Surrogate-model predictions

| Compound | Space group | System | Theory | Binding energy of the complex (EF = Ev + Eg/2, energy cost of separating the pair) [eV] |
|---|---|---|---|---|
| monoclinic IGZO | P2/m | pair made of interstitial vanadium and W incorporated on the In sublattice, ordered alloy structure | estimated DFT-HSE06 | -1.61 |